compound; symmetry; theory; cell volume per atom [Å^3/atom]
monoclinic Sr₁₀Nb₅Cu₂Rh₃; #12; ML-r²SCAN; 31.8
orthorhombic K₂NaP; #63; ML-r2SCAN+rVV10; 30.0
HfMoGe; Pnma; ML-r²SCAN; 16.9
tetragonal Cu₄Se₇Ge; #123; ML-r²SCAN; 21.2